| Compound | Space group | Method | Result |
|---|---|---|---|
| Cs2NbSe3 | P1, No. 1 | ML-r²SCAN+rVV10 | hole effective mass mh* 7.0 m_0 |
| In6MoO12 | R-3 | ML-r²SCAN | hole effective mass mh* 5.6 m_0 |
| Pr2MoTe4O14 | P-1, No. 2 | ML-r²SCAN+U | hole effective mass mh* 4.8 m_0 |
| Sn3W(PO4)6 | R3, No. 146 | ML-r²SCAN+rVV10 | hole effective mass mh* 15.8 m_0 |
| Cs2MnCl7 | I4/mmm, No. 139 | ML-r²SCAN+rVV10 | hole effective mass mh* 2.55 m_0 |
| Li2N2O3·H2O | Pbcm, No. 57 | ML-r²SCAN | hole effective mass mh* 4.3 m_0 |
| Na2PbBr6 | P4212 | ML-r²SCAN+rVV10 | hole effective mass mh* 4.0 m_0 |
| C26H27NO4 | P1, No. 1 | ML-r²SCAN+rVV10 | hole effective mass mh* 13.9 m_0 |
| YMnAlS4 | P6_3cm, No. 185 | ML-r²SCAN, averaged at 300 K, over all directions | mean hole effective mass mh* 1.93 m_0 |
| sodium hexafluoroantimonate(V) | R-3, No. 148 | ML-r²SCAN | hole effective mass mh* 24.1 m_0 |
| LaPO3 | P2_1/m, No. 11 | ML-r²SCAN | hole effective mass mh* 1.39 m_0 |
| Zn(PF6)2 | P-1, No. 2 | ML-r²SCAN+U+rVV10 | hole effective mass mh* 15.9 m_0 |
| K2CaAt2Cl2 | I4/mmm, No. 139 | ML-r²SCAN+rVV10 | hole effective mass mh* 1.76 m_0 |
| Mg4BeP2O2 | P1, No. 1 | ML-HSE06 with spin-orbit coupling where it matters, averaged at 300 K, over all directions | average hole effective mass (HSE06) 0.61 m_0 |
| Li2GeBr4 | Fdd2, No. 43 | ML-r²SCAN+rVV10 | hole effective mass mh* 1.56 m_0 |
| AlPNBr5 | P-1, No. 2 | ML-r²SCAN+rVV10 | hole effective mass mh* 4.7 m_0 |
| RbScMnS3 | Cmcm, No. 63 | ML-r²SCAN+rVV10 | hole effective mass mh* 3.5 m_0 |
| ScIn2Te4 | Fddd, No. 70 | ML-r²SCAN+rVV10 | hole effective mass mh* 1.16 m_0 |
| KHC5O4S2 | P2_1/c, No. 14 | ML-r²SCAN+rVV10 | hole effective mass mh* 4.5 m_0 |
| Ga4Se3N | P6_3mc, No. 186 | ML-r²SCAN+rVV10 | hole effective mass mh* 0.53 m_0 |
| Ra2AcAlO6 | R-3, No. 148 | ML-r²SCAN | hole effective mass mh* 2.45 m_0 |
| Sc3BSe6 | Cmc2_1, No. 36 | ML-r²SCAN | hole effective mass mh* 0.66 m_0 |
| SrAl3Cr3Co2O12 | Pmm2, No. 25 | ML-r²SCAN+U | hole effective mass mh* 7.9 m_0 |
| K3Tl3FeI8 | P1 | ML-r²SCAN+U+rVV10 | hole effective mass mh* 3.7 m_0 |
| MnSnRuO6 | P42nm | ML-r²SCAN+U | hole effective mass mh* 2.46 m_0 |
| Sr3Co2O6 | Ccce | ML-r²SCAN+U | hole effective mass mh* 2.45 m_0 |
| Rb2SrCr2Ge3Bi2O17 | P1, No. 1 | ML-r²SCAN | hole effective mass mh* 7.3 m_0 |
| CsLiCdH4 | P6_3, No. 173 | ML-r²SCAN | hole effective mass mh* 2.25 m_0 |
| Li4Cd2Sn2SeS7 | P1, No. 1 | ML-r²SCAN+rVV10 | hole effective mass mh* 1.51 m_0 |
| LiAl3GeSb2 | Imm2, No. 44 | ML-r²SCAN | hole effective mass mh* 0.40 m_0 |
| KZnBP2O8 | Cm, No. 8 | ML-r²SCAN | hole effective mass mh* 8.9 m_0 |
| Ca2H8Se3S3 | P-62m, No. 189 | ML-r²SCAN+rVV10 | hole effective mass mh* 1.41 m_0 |